| Compound | Symmetry | Case | Functional | E$_{vac}$ − E$_{VBM}$ [eV] |
|---|---|---|---|---|
| Nb$_{3}$TiCu$_{3}$O$_{11}$ | R-3c, no. 167 | (01-12) surface plane, from the bulk band edges | ML-DFT-HSE06 | 6.37 |
| ordered Sr$_{0.2}$Ba$_{0.8}$S | Immm, no. 71 | (123) surface plane, from the bulk band edges | ML-DFT-HSE06 | 5.01 |